A fitted model's guesses for known or invented materials (not calculations)

## La8Hf3Zr3N2 (space group P42/mcm), (102) surface
ML-r²SCAN results
surface energy: 1.06 J/m²

## amorphous Si52Mg23Al15Ta10 oxide
ML-HSE06 results
remark: a learned potential made the glass
predicted gap with tail states: 5.34 eV